Estimated by a model fitted to DFT

formula	method	remark	result
P63/mmc Ti3SiC2(10-12) on I41/amd MoB(001)	estimated r2SCAN+rVV10	-	work per unit area to separate the interface into two free surfaces 4.22 J m-2
Fm-3m Ag(111)/Fm-3m LaS(100) stack	estimated r2SCAN+rVV10	-	work per unit area to separate the interface into two free surfaces 1.29 J m-2
Cmcm YSi(010)/Cmcm BaPdS2(010) stack	estimated r2SCAN+rVV10	this method failed a lab check: work of separation	work per unit area to separate the interface into two free surfaces 1.35 J m-2
P63/mmc Zr(10-11)/I4/mmm NbGa3(001) stack	estimated r2SCAN+rVV10	-	work per unit area to separate the interface into two free surfaces 3.46 J m-2
Immm Nb3B4(001) on Fm-3m NiSi2(111)	estimated r2SCAN+rVV10	-	work per unit area to separate the interface into two free surfaces 3.97 J m-2
Pm-3m ZrRh3(100)/Pm-3m Ni3Si(100) stack	estimated r2SCAN+rVV10	-	work per unit area to separate the interface into two free surfaces 4.87 J m-2
Ibam Ti6Ge5(010)/Fd-3m LaRu2(110) stack	estimated r2SCAN+rVV10	-	work per unit area to separate the interface into two free surfaces 3.96 J m-2
Pm-3m LuPd(100)/Cmcm InPO4(010) stack	estimated r2SCAN+rVV10	this method failed a lab check: work of separation	work per unit area to separate the interface into two free surfaces 3.33 J m-2
P63/mmc Os(10-11)/Cmce CoGe2(201) stack	estimated r2SCAN+rVV10	-	work per unit area to separate the interface into two free surfaces 4.1 J m-2
R-3m KDyS2(10-14)/I-42d CuBSe2(110) stack	estimated r2SCAN+rVV10	-	work per unit area to separate the interface into two free surfaces 0.41 J m-2
Cmmm Ta5B6(010) on Pm-3m LaPb3(100)	estimated r2SCAN+rVV10	-	work per unit area to separate the interface into two free surfaces 2.78 J m-2
P63/mmc Ru(10-11) on F-43m GaSb(110)	estimated r2SCAN+rVV10	this method failed a lab check: work of separation	work per unit area to separate the interface into two free surfaces 2.78 J m-2
P63mc BeO(10-10)/I41/amd NbBO4(110) stack	estimated r2SCAN+rVV10	-	work per unit area to separate the interface into two free surfaces 0.54 J m-2
R-3m Cs2O(10-14) on F-43m BeTe(110)	estimated r2SCAN+rVV10	-	work per unit area to separate the interface into two free surfaces 0.39 J m-2
Pm-3m SrTl(100)/P-62m TaN(11-20) stack	estimated r2SCAN+rVV10	-	work per unit area to separate the interface into two free surfaces 2.43 J m-2
Fddd TiSi2(010)/Aea2 Si2CN4(100) stack	estimated r2SCAN+rVV10	this method failed a lab check: work of separation	work per unit area to separate the interface into two free surfaces 1.43 J m-2
Fm-3m Yb(100)/Pnma LaCrO3(001) stack	estimated r2SCAN+rVV10	this method failed a lab check: work of separation	work per unit area to separate the interface into two free surfaces 1.97 J m-2
Cmcm Pd3S(001)/P4/mmm TiAl(101) stack	estimated r2SCAN+rVV10	-	work per unit area to separate the interface into two free surfaces 3.39 J m-2
P63/mmc Ta2AlC(0001)/Im-3m Li(100) stack	estimated r2SCAN+rVV10	-	work per unit area to separate the interface into two free surfaces 2.41 J m-2
CuAu(101)/rock salt-type BaO(001)	estimated r2SCAN+rVV10	this method failed a lab check: a work of adhesion's change between two substrates	reversible work per unit area to separate the interface into two free surfaces 0.85 J m-2
I41/amd Sn(101)/P63mc ZnS(0001)A stack	estimated r2SCAN+rVV10	this method failed a lab check: work of separation	work per unit area to separate the interface into two free surfaces 0.94 J m-2
Pm-3m TmAu(111)/Pm-3m TbZn(110) stack	estimated r2SCAN+rVV10	-	work per unit area to separate the interface into two free surfaces 2.16 J m-2
Pm-3n V3Sn(100)/Pm-3m ScAl3(100) stack	estimated r2SCAN+rVV10	-	work per unit area to separate the interface into two free surfaces 3.29 J m-2
Im-3m Ta(100)/P42/mnm MgSb2O6(100) stack	estimated r2SCAN+rVV10	this method failed a lab check: work of separation	work per unit area to separate the interface into two free surfaces 4.24 J m-2